the Pnma ZrPtGe(100)/P3<sub>1</sub>21 Te(10-10) interface was studied in ML-r2SCAN+rVV10, where its minimum distance across the interface d<sub>min</sub> equals 2.69 Å.

the I-42m Cu<sub>2</sub>HgSiTe<sub>4</sub>(001)/R-3m KPrO<sub>2</sub>(10-14) interface was studied in ML-r2SCAN+rVV10, where its minimum distance across the interface d<sub>min</sub> equals 1.90 Å.

Within ML-r2SCAN+rVV10, the F-43m TaRuSb(110)/Pna2<sub>1</sub> ZnSiN<sub>2</sub>(120) interface is found to have a minimum distance across the interface d<sub>min</sub> of 2.01 Å.

the Fd-3m Si(110)/I-42d CuInSe<sub>2</sub>(110) interface was studied in ML-r2SCAN+rVV10, where its minimum distance across the interface d<sub>min</sub> equals 2.28 Å.

Within ML-r2SCAN+rVV10, the F-43m NdPdBi(110)/P6<sub>3</sub>mc CdBr<sub>2</sub>(0001) [4H polytype] interface is found to have a minimum distance across the interface d<sub>min</sub> of 2.98 Å.

Within ML-r2SCAN+rVV10, the F-43m InSb(110)/Fm-3m TiC(100) interface is found to have a minimum distance across the interface d<sub>min</sub> of 2.23 Å.

P-6m2 NbN(10-10) on I-42d MgGeAs2(110) was studied in ML-r2SCAN+rVV10, where its minimum distance across the interface d<sub>min</sub> equals 1.92 Å.

Within ML-r2SCAN+rVV10, the P2<sub>1</sub>3 ZrOS(110)/P4/nmm BaHBr(001) interface is found to have a minimum distance across the interface d<sub>min</sub> of 2.78 Å.

the P-4m2 InGaP<sub>2</sub>(001) [zincblende (100)]/Pnma NiSi(011) interface was studied in ML-r2SCAN+rVV10, where its minimum distance across the interface d<sub>min</sub> equals 2.22 Å.

Within ML-r2SCAN+rVV10, the Fm-3m ZrN(100)/Fddd TiSi<sub>2</sub>(001) interface is found to have a minimum distance across the interface d<sub>min</sub> of 2.11 Å.

Within ML-r2SCAN+rVV10, F-43m BeSe(100) on P4/nmm BiOF(001) is found to have a minimum distance across the interface d<sub>min</sub> of 1.59 Å.

rhombohedral BaSnF6(11-20) deposited on hexagonal AuSn(0001), lattice match 2 was studied in ML-r2SCAN+rVV10, where its minimum distance across the interface d<sub>min</sub> equals 2.42 Å.

the I-42d AgInSe<sub>2</sub>(103)/Fm-3m MgO(100) interface was studied in ML-r2SCAN+rVV10, where its minimum distance across the interface d<sub>min</sub> equals 2.31 Å.

the F-43m InSb(110)/I-42d CuInSe<sub>2</sub>(110) interface, coincidence cell 2 was studied in ML-r2SCAN+rVV10, where its minimum distance across the interface d<sub>min</sub> equals 2.62 Å.

Within ML-r2SCAN+rVV10, the P2<sub>1</sub>/m HfS<sub>3</sub>(001)/Fm-3m ZrO<sub>2</sub>(110) interface is found to have a minimum distance across the interface d<sub>min</sub> of 2.95 Å.

the Fm-3m PbS(110)/Fd-3m Y<sub>2</sub>Ti<sub>2</sub>O<sub>7</sub>(110) interface was studied in ML-r2SCAN+rVV10, where its minimum distance across the interface d<sub>min</sub> equals 2.37 Å.

Within ML-r2SCAN+rVV10, Fm-3m LaMg3(110) on Fm-3m Cu(110), fit 2 is found to have a minimum distance across the interface d<sub>min</sub> of 2.52 Å.

the Fddd SrN<sub>6</sub>(113)/Amm2 BaTiO<sub>3</sub>(010) interface was studied in ML-r2SCAN+rVV10, where its minimum distance across the interface d<sub>min</sub> equals 2.29 Å.

the P-3m1 Sc<sub>2</sub>C(0001)/Pna2<sub>1</sub> BeSiN<sub>2</sub>(010) interface was studied in ML-r2SCAN+rVV10, where its minimum distance across the interface d<sub>min</sub> equals 2.21 Å.

Within ML-r2SCAN+rVV10, the P6<sub>3</sub>/mmc Zn(0001)/Fm-3m ScSe(100) interface is found to have a minimum distance across the interface d<sub>min</sub> of 2.79 Å.

the R-3m Ca<sub>2</sub>PI(10-14)/F-43m AlP(110) interface was studied in ML-r2SCAN+rVV10, where its minimum distance across the interface d<sub>min</sub> equals 2.45 Å.

the P4/mbm RbAlF<sub>4</sub>(001)/R-3 CaPtF<sub>6</sub>(10-11) interface was studied in ML-r2SCAN+rVV10, where its minimum distance across the interface d<sub>min</sub> equals 2.55 Å.

the Fm-3m Ag(110)/Pbcn MgTe<sub>2</sub>O<sub>5</sub>(001) interface was studied in ML-r2SCAN+rVV10, where its minimum distance across the interface d<sub>min</sub> equals 2.40 Å.

Within ML-r2SCAN+rVV10, the Fm-3m Pt(100)/P6<sub>3</sub>/mmc NiAs(10-11) interface, coincidence cell 3 is found to have a minimum distance across the interface d<sub>min</sub> of 2.38 Å.